ML estimates for possibly hypothetical materials (not first-principles results).

Calculations on SnMn₃Te₄ (P-4m2, no. 115) (temperature: 300 K) with ML-r2SCAN+rVV10 yield a frequency at 90% cumulative lattice thermal conductivity of 69.2 1/cm. Calculations on Na6CaI8 (Fm-3m) (at 300 K) with ML-r2SCAN+rVV10 yield a frequency at 90% cumulative lattice thermal conductivity of 64.5 1/cm. Calculations on SrBr2 (R-3m) (at 300 K) with ML-r2SCAN+U+rVV10 yield a frequency at 90% cumulative lattice thermal conductivity of 90 1/cm. With ML-r2SCAN+rVV10, we obtain for NaSbTe2 (R-3m) (at 300 K) a frequency at 90% cumulative lattice thermal conductivity of 104 1/cm. With ML-r2SCAN meta-GGA, we obtain for CdBeSe₂ (Pmc2₁, no. 26) (temperature: 300 K) a frequency at 90% cumulative lattice thermal conductivity of 106 1/cm. With ML-r2SCAN meta-GGA, we obtain for PbGaNbO₅ (C2/c, no. 15) (temperature: 300 K) a frequency at 90% cumulative lattice thermal conductivity of 345 1/cm. With ML-r2SCAN+rVV10, we obtain for Sr₂Cu₂ZrSe₅ (C2/m, no. 12) (temperature: 300 K) a frequency at 90% cumulative lattice thermal conductivity of 116 1/cm. With ML-r2SCAN meta-GGA, we obtain for CsSmPSeS₆ (Cmc2₁, no. 36) (temperature: 300 K) a frequency at 90% cumulative lattice thermal conductivity of 79 1/cm. With ML-r2SCAN meta-GGA, we obtain for Cu₂MnSnTe₄ (Pmn2₁, no. 31) (temperature: 300 K) a frequency at 90% cumulative lattice thermal conductivity of 61.4 1/cm. With ML-r2SCAN+rVV10, we obtain for CsDyPbSeS₂ (P2/c, no. 13) (temperature: 300 K) a frequency at 90% cumulative lattice thermal conductivity of 113 1/cm. Calculations on Ca₂Lu₂O₅ (I-4, no. 82) (temperature: 300 K) with ML-r2SCAN meta-GGA yield a frequency at 90% cumulative lattice thermal conductivity of 140 1/cm. Calculations on Co₂NiO₃ (P-1, no. 2) (temperature: 300 K) with ML-r2SCAN+U yield a frequency at 90% cumulative lattice thermal conductivity of 204 1/cm.